Surrogate-model predictions

crystal  functional  remark  work of separation [J/m²]
P6/mmm HfB2(0001) on Pnma SrCaSi(001)  estimated r2SCAN+rVV10  this method failed a lab check: work of separation  2.21
I41/amd Sn(110) on F-43m AlSb(110)  estimated r2SCAN+rVV10  this method failed a lab check: work of separation  1.02
LiPb(112̄0) [R3̄m] on Ni(100) [Fm3̄m]  estimated r2SCAN+rVV10  -  2.49
CaMgC₂O₆(101̄4) [R3̄] on Na₂PtO₂(001) [Immm]  estimated r2SCAN+rVV10  -  0.58